- β-Al0.5In0.25Ga1.25O3/β-AlGaO3 on a (−201) β-Al1.5Ga0.5O3 substrate: an ML model of a dielectric-dependent hybrid with spin–orbit coupling (remark: this method failed a lab check) barrier height for holes going from β-Al0.5In0.25Ga1.25O3 to β-AlGaO3 0.43 eV
- β-Al1.5Ga0.5O3/β-Al1.25In0.25Ga0.5O3 on β-AlGaO3(001): an ML model of a dielectric-dependent hybrid with spin–orbit coupling (remark: this method failed a lab check) barrier height for holes going from β-Al1.5Ga0.5O3 to β-Al1.25In0.25Ga0.5O3 -0.15 eV
- KxAg1−xTaO3 (x = 0.5)/AgTaO3 on a (001) KNbO3 substrate: an ML model of a dielectric-dependent hybrid with spin–orbit coupling (remark: this method failed a lab check) barrier height for holes going from K0.5Ag0.5TaO3 to AgTaO3 -0.38 eV
- YScO3/CaHfO3 on BiAl0.25Sc0.75O3(001): an ML model of a dielectric-dependent hybrid with spin–orbit coupling (remark: this method failed a lab check) barrier height for holes going from YScO3 to CaHfO3 0.57 eV
- β-(AlxGa1−x)2O3 (x = 0.75)/β-(InxGa1−x)2O3 (x = 0.125) on a (−201) β-Ga2O3 substrate: an ML model of a dielectric-dependent hybrid with spin–orbit coupling (remark: this method failed a lab check) barrier height for holes going from β-Al1.5Ga0.5O3 to β-In0.25Ga1.75O3 -0.49 eV
- KSbO3/PbHfxTi1−xO3 (x = 0.25) on a (001) SrTiO3 substrate: an ML model of a dielectric-dependent hybrid with spin–orbit coupling (remark: this method failed a lab check) barrier height for holes going from KSbO3 to PbHf0.25Ti0.75O3 -1.52 eV
- SrHfO3/SrZrxHf1−xO3 (x = 0.5) on a (001) SrZr0.5Ti0.5O3 substrate: an ML model of a dielectric-dependent hybrid with spin–orbit coupling (remark: this method failed a lab check) barrier height for holes going from SrHfO3 to SrZr0.5Hf0.5O3 0.03 eV
- LaAlxLu1−xO3 (x = 0.25)/BiAlxSc1−xO3 (x = 0.25) on a (001) LaInO3 substrate: an ML model of a dielectric-dependent hybrid with spin–orbit coupling (remark: this method failed a lab check) barrier height for holes going from LaAl0.25Lu0.75O3 to BiAl0.25Sc0.75O3 -0.34 eV
- β-Ga2O3/β-(AlxGa1−x)2O3 (x = 0.625) on a (001) β-Al0.75Ga1.25O3 substrate: an ML model of a dielectric-dependent hybrid with spin–orbit coupling (remark: this method failed a lab check) barrier height for holes going from β-Ga2O3 to β-Al1.25Ga0.75O3 0.20 eV
- β-(AlxIn1−x)2O3 (x = 0.75)/β-(AlxGa1−x)2O3 (x = 0.625) on a (010) β-Ga2O3 substrate: an ML model of a dielectric-dependent hybrid with spin–orbit coupling (remark: this method failed a lab check) barrier height for holes going from β-Al1.5In0.5O3 to β-Al1.25Ga0.75O3 -0.19 eV
- YScO3/YScxIn1−xO3 (x = 0.75) on a (001) Ca0.5Pb0.5HfO3 substrate: an ML model of a dielectric-dependent hybrid with spin–orbit coupling (remark: this method failed a lab check) barrier height for holes going from YScO3 to YSc0.75In0.25O3 0.07 eV
- BaHf0.75Ti0.25O3/LaLuO3 on AgTaO3(001): an ML model of a dielectric-dependent hybrid with spin–orbit coupling (remark: this method failed a lab check) barrier height for holes going from BaHf0.75Ti0.25O3 to LaLuO3 -0.73 eV
- β-(InxGa1−x)2O3 (x = 0.125)/β-Al0.25In0.25Ga1.5O3 on a (010) β-AlIn0.5Ga0.5O3 substrate: an ML model of a dielectric-dependent hybrid with spin–orbit coupling (remark: this method failed a lab check) barrier height for holes going from β-In0.25Ga1.75O3 to β-Al0.25In0.25Ga1.5O3 -0.05 eV
- β-(AlxGa1−x)2O3 (x = 0.25)/β-Al0.5In0.25Ga1.25O3 on a (010) β-Al0.25Ga1.75O3 substrate: an ML model of a dielectric-dependent hybrid with spin–orbit coupling (remark: this method failed a lab check) barrier height for holes going from β-Al0.5Ga1.5O3 to β-Al0.5In0.25Ga1.25O3 -0.04 eV
- CaZrO3/KTaO3 on a (001) KTa0.25Nb0.75O3 substrate: an ML model of a dielectric-dependent hybrid with spin–orbit coupling (remark: this method failed a lab check) barrier height for holes going from CaZrO3 to KTaO3 -0.28 eV
- β-(AlxY1−x)2O3 (x = 0.75)/β-Al1.25In0.5Ga0.25O3 on a (010) β-Ga2O3 substrate: an ML model of a dielectric-dependent hybrid with spin–orbit coupling (remark: this method failed a lab check) barrier height for holes going from β-Al1.5Y0.5O3 to β-Al1.25In0.5Ga0.25O3 0.03 eV
- NaTaO3/CaSnO3 on a (001) LSAT substrate: an ML model of a dielectric-dependent hybrid with spin–orbit coupling (remark: this method failed a lab check) barrier height for holes going from NaTaO3 to CaSnO3 0.37 eV
- KTaxSb1−xO3 (x = 0.5)/KTaxNb1−xO3 (x = 0.5) on a (001) SrTiO3 substrate: an ML model of a dielectric-dependent hybrid with spin–orbit coupling (remark: this method failed a lab check) barrier height for holes going from KTa0.5Sb0.5O3 to KTa0.5Nb0.5O3 -0.49 eV
- β-AlGaO3/β-AlInxGa1−xO3 (x = 0.5) on a (−201) β-AlIn0.25Ga0.75O3 substrate: an ML model of a dielectric-dependent hybrid with spin–orbit coupling (remark: this method failed a lab check) barrier height for holes going from β-AlGaO3 to β-AlIn0.5Ga0.5O3 -0.45 eV
- YGaO3/BiAlxSc1−xO3 (x = 0.25) on a (001) BaTiO3 substrate: an ML model of a dielectric-dependent hybrid with spin–orbit coupling (remark: this method failed a lab check) barrier height for holes going from YGaO3 to BiAl0.25Sc0.75O3 -0.96 eV
- SrxCa1−xSnO3 (x = 0.5)/BiAlxSc1−xO3 (x = 0.25) on a (001) YScO3 substrate: an ML model of a dielectric-dependent hybrid with spin–orbit coupling (remark: this method failed a lab check) barrier height for holes going from Sr0.5Ca0.5SnO3 to BiAl0.25Sc0.75O3 -1.68 eV
- Ca0.5Pb0.5Zr0.75Sn0.25O3/BaTiO3 on a (001) Ba0.5Pb0.5SnO3 substrate: an ML model of a dielectric-dependent hybrid with spin–orbit coupling (remark: this method failed a lab check) barrier height for holes going from Ca0.5Pb0.5Zr0.75Sn0.25O3 to BaTiO3 0.49 eV
- SrSnO3/SrZr0.75Hf0.25O3 on SrTiO3(001): an ML model of a dielectric-dependent hybrid with spin–orbit coupling (remark: this method failed a lab check) barrier height for holes going from SrSnO3 to SrZr0.75Hf0.25O3 -0.28 eV
- β-(InxGa1−x)2O3 (x = 0.125)/β-(AlxIn1−x)2O3 (x = 0.75) on a (001) β-Ga2O3 substrate: an ML model of a dielectric-dependent hybrid with spin–orbit coupling (remark: this method failed a lab check) barrier height for holes going from β-In0.25Ga1.75O3 to β-Al1.5In0.5O3 0.28 eV
- CaZrxTi1−xO3 (x = 0.75)/BaxCa1−xTiO3 (x = 0.5) on a (001) K0.5Ag0.5NbO3 substrate: an ML model of a dielectric-dependent hybrid with spin–orbit coupling (remark: this method failed a lab check) barrier height for holes going from CaZr0.75Ti0.25O3 to Ba0.5Ca0.5TiO3 -0.59 eV
- β-(AlxGa1−x)2O3 (x = 0.625)/β-Ga2O3 on a (−201) β-Al1.5Ga0.5O3 substrate: an ML model of a dielectric-dependent hybrid with spin–orbit coupling (remark: this method failed a lab check) barrier height for holes going from β-Al1.25Ga0.75O3 to β-Ga2O3 -0.32 eV
- KTaO3/SrSnO3 on NaNbO3(001): an ML model of a dielectric-dependent hybrid with spin–orbit coupling (remark: this method failed a lab check) barrier height for holes going from KTaO3 to SrSnO3 0.37 eV
- β-(AlxGa1−x)2O3 (x = 0.625)/β-Al0.25In0.25Ga1.5O3 on a (001) β-Al0.5Ga1.5O3 substrate: an ML model of a dielectric-dependent hybrid with spin–orbit coupling (remark: this method failed a lab check) barrier height for holes going from β-Al1.25Ga0.75O3 to β-Al0.25In0.25Ga1.5O3 -0.24 eV
- AgTaxNb1−xO3 (x = 0.75)/KNbO3 on a (001) LaScO3 substrate: an ML model of a dielectric-dependent hybrid with spin–orbit coupling (remark: this method failed a lab check) barrier height for holes going from AgTa0.75Nb0.25O3 to KNbO3 0.36 eV
- NaNbxSb1−xO3 (x = 0.5)/BiAlxSc1−xO3 (x = 0.25) on a (001) KSbO3 substrate: an ML model of a dielectric-dependent hybrid with spin–orbit coupling (remark: this method failed a lab check) barrier height for holes going from NaNb0.5Sb0.5O3 to BiAl0.25Sc0.75O3 -1.21 eV
- Ba0.5Sr0.5Hf0.5Ti0.5O3/LaAl0.75Y0.25O3 on LaGaO3(001): an ML model of a dielectric-dependent hybrid with spin–orbit coupling (remark: this method failed a lab check) barrier height for holes going from Ba0.5Sr0.5Hf0.5Ti0.5O3 to LaAl0.75Y0.25O3 -0.12 eV
- LaScO3/BaTiO3 on SrTiO3(001): an ML model of a dielectric-dependent hybrid with spin–orbit coupling (remark: this method failed a lab check) barrier height for holes going from LaScO3 to BaTiO3 -0.20 eV